Neural-network predictions for real and hypothetical materials (not simulated directly).

CrAgFe<sub>14</sub> in Cmmm
functional: ML-DFT (r2SCAN)
bare plasma frequency ω<sub>pl</sub>: 4.34 eV

Ba<sub>3</sub>RaLa<sub>8</sub>Mn<sub>8</sub>O<sub>28</sub> in I4/mmm
functional: ML-r2SCAN+U
bare plasma frequency ω<sub>pl</sub>: 2.00 eV

Ba<sub>2</sub>MgSn<sub>2</sub> in P4/mbm
functional: ML-DFT (r2SCAN)
bare plasma frequency ω<sub>pl</sub>: 2.15 eV

Ti<sub>2</sub>ReB<sub>2</sub> in P4/mbm
functional: ML-DFT (r2SCAN)
bare plasma frequency ω<sub>pl</sub>: 3.99 eV